According to ML-r²SCAN+rVV10, melt-quenched amorphous Mg0.15As0.11Te0.12Se0.62 (remark: a learned potential made the glass) has a per-atom formation energy of -0.26 eV per atom.
At the ML-r²SCAN+rVV10 level, melt-quenched amorphous Hf0.47Si0.39Ta0.14O2.07 (remark: a learned potential made the glass) shows a per-atom formation energy of -3.29 eV per atom.
At the ML-DFT (r2SCAN) level, melt-quenched amorphous Ga0.17Ta0.13Ti0.08Si0.62 (remark: a learned potential made the glass) shows a per-atom formation energy of 0.05 eV per atom.
According to ML-r²SCAN+rVV10, melt-quenched amorphous Ta0.71Hf0.14Te0.13Si0.02O2.355 (remark: a learned potential made the glass) has a per-atom formation energy of -2.88 eV per atom.
According to ML-r²SCAN+rVV10, amorphous Si67Y33 oxynitride with 70% N (remark: a learned potential made the glass) has a per-atom formation energy of -1.92 eV per atom.
According to ML-r²SCAN+rVV10, melt-quenched amorphous B0.65N0.35 (2.586 g/cc) (remark: a learned potential made the glass) has a per-atom formation energy of -0.53 eV per atom.
At the ML-r²SCAN+rVV10 level, amorphous Al19Te64Si17 (remark: a learned potential made the glass) shows a per-atom formation energy of -0.16 eV per atom.
At the ML-r²SCAN+rVV10 level, melt-quenched amorphous LaSrAlSiOxNy (La:Sr:Al:Si = 43:29:17:11, O:N = 78:22) (remark: a learned potential made the glass) shows a per-atom formation energy of -2.93 eV per atom.
According to ML-r²SCAN+rVV10, amorphous Ni30In26Ta25Si19 oxide (remark: a learned potential made the glass) has a per-atom formation energy of -2.44 eV per atom.
According to ML-r²SCAN+rVV10, melt-quenched amorphous Si0.59P0.25Te0.16O2.125 (remark: a learned potential made the glass) has a per-atom formation energy of -2.46 eV per atom.
At the ML-r²SCAN+rVV10 level, melt-quenched amorphous Al0.82Nb0.18O1.68 (remark: a learned potential made the glass) shows a per-atom formation energy of -3.14 eV per atom.
According to ML-r²SCAN+rVV10, melt-quenched amorphous Sn0.86In0.14O1.93 (remark: a learned potential made the glass) has a per-atom formation energy of -1.74 eV per atom.
According to ML-DFT (r2SCAN), a-Co0.79Zr0.11Hf0.1 (remark: a learned potential made the glass) has a per-atom formation energy of -0.05 eV per atom.
According to ML-r²SCAN+rVV10, melt-quenched amorphous HfBOxNy (Hf:B = 58:42, O:N = 68:32) (remark: a learned potential made the glass) has a per-atom formation energy of -2.62 eV per atom.
According to ML-r²SCAN+rVV10, amorphous Sn45In28Zn17Hf10 oxide (remark: a learned potential made the glass) has a per-atom formation energy of -1.96 eV per atom.
According to ML-DFT (r2SCAN), a-Ta0.63B0.34C0.03 (remark: a learned potential made the glass) has a per-atom formation energy of -0.28 eV per atom.
According to ML-DFT (r2SCAN), a-Co0.67Ti0.05B0.28 (remark: a learned potential made the glass) has a per-atom formation energy of -0.06 eV per atom.
At the ML-r²SCAN+rVV10 level, amorphous Sb19Ge20Te39S22 (remark: a learned potential made the glass) shows a per-atom formation energy of -0.06 eV per atom.
At the ML-DFT (r2SCAN) level, a-Nb0.7Zr0.13Co0.04P0.13 (remark: a learned potential made the glass) shows a per-atom formation energy of -0.20 eV per atom.
According to ML-r²SCAN+rVV10, melt-quenched amorphous Ta0.57Ti0.23Ge0.2O2.285 (remark: a learned potential made the glass) has a per-atom formation energy of -2.84 eV per atom.
At the ML-DFT (r2SCAN) level, a-Co0.66Li0.27Si0.07 (remark: a learned potential made the glass) shows a per-atom formation energy of 0.05 eV per atom.
At the ML-r²SCAN+rVV10 level, melt-quenched amorphous ZrHfSrOxNy (Zr:Hf:Sr = 69:18:13, O:N = 84:16) (remark: a learned potential made the glass) shows a per-atom formation energy of -3.30 eV per atom.
At the ML-r²SCAN+rVV10 level, melt-quenched amorphous Ga0.96In0.04O1.5 (remark: a learned potential made the glass) shows a per-atom formation energy of -1.99 eV per atom.
At the ML-DFT (r2SCAN) level, amorphous Co70Hf12P18 (remark: a learned potential made the glass) shows a per-atom formation energy of -0.25 eV per atom.
At the ML-r²SCAN+rVV10 level, melt-quenched amorphous In0.69Zn0.18Sn0.13O1.48 (remark: a learned potential made the glass) shows a per-atom formation energy of -1.74 eV per atom.
At the ML-DFT (r2SCAN) level, a-Zr0.87Al0.13 (remark: a learned potential made the glass) shows a per-atom formation energy of -0.01 eV per atom.
According to ML-DFT (r2SCAN), a-Al0.63Ca0.29Si0.08 (remark: a learned potential made the glass) has a per-atom formation energy of -0.15 eV per atom.
According to ML-r²SCAN+rVV10, melt-quenched amorphous Nb0.76W0.13Ta0.11O2.565 (remark: a learned potential made the glass) has a per-atom formation energy of -2.75 eV per atom.
At the ML-DFT (r2SCAN) level, a-Ca0.74Ni0.19Lu0.07 (remark: a learned potential made the glass) shows a per-atom formation energy of 0.04 eV per atom.
At the ML-r²SCAN+rVV10 level, melt-quenched amorphous Sb0.5As0.25Si0.25 (remark: a learned potential made the glass) shows a per-atom formation energy of 0.12 eV per atom.
At the ML-r²SCAN+rVV10 level, amorphous W48Sn8Te14Se30 (remark: a learned potential made the glass) shows a per-atom formation energy of -0.02 eV per atom.
According to ML-r²SCAN+rVV10, amorphous Si53Al40Mg7 oxide (remark: a learned potential made the glass) has a per-atom formation energy of -3.04 eV per atom.